Estimates, from a fitted model

For each compound: ML-estimated direct gap [eV]; ML-estimated Debye temperature [K]; ML-estimated heat of formation [eV/atom]; ML-estimated melting temperature T_m [K]
SnSe0.5O0.5: 1.32, 210, -0.9, 1035
CoGe3P3: 1.04, 470, -0.25, 1063
CuCrSrSe3: 1.24, 230, -1.1, 1259
Sn0.81In0.19Te: 0.23, 190, -0.31, 925
Ga7Se10: 2.21, 240, -0.9, 1268
Cu3Te2Cl2: 1.31, 180, -0.45, 761
NiSi3P3 (space group P2_1): 1.34, 560, -0.35, 1254
Ba0.14Sr0.86TiO3: 3.71, 500, -3.5, 2115
CoGe3As3: 0.58, 340, -0.16, 913
ErSeI: 3.22, 160, -1.9, 1633
Fe3As4O14: 3.05, 420, -1.5, 1176
Ba1.6Ge0.4SnS4: 3.06, 220, -1.5, 1328
Hg0.9Be0.1Te: 0.22, 140, -0.19, 884
LiErSrO3: 5.84, 420, -3.2, 2007
BeAg2Br4: 3.73, 110, -0.8, 561
KLa(MoO4)2: 4.74, 310, -2.6, 1442
Al2MgTe4: 2.44, 200, -0.75, 1248
Ca2V3Re2O15: 2.44, 330, -2.4, 1276
cesium magnesium bromide (CsMgBr3): 6.08, 140, -2.0, 811
Si0.026Ge0.966Sn0.0076Tl0.0004: 0.86, 360, -0.01, 953
TaRbBr6: 2.67, 100, -1.3, 677
RhSnTa: 2.16, 310, -0.51, 1896
ZnGeAu2Se4 (space group Pmn21): 1.35, 170, -0.31, 995
MgSrNa2P2: 2.09, 380, -0.9, 1330
GeIn6Te10: 1.08, 160, -0.37, 920
W3Sn2SeS9: 1.22, 220, -0.59, 1175
Bi2Te2.34Se0.66: 0.17, 160, -0.19, 865
V0.52Hf0.5N0.48O1.5 (space group P2_1/c): 2.41, 430, -2.6, 1893
Ta4LiN7: 1.60, 420, -1.1, 2157
ScSeI: 2.44, 190, -1.7, 1475
Ru0.05C0.95: 3.47, 920, 0.12, 1755
Ga2GeS5: 3.38, 290, -0.8, 1230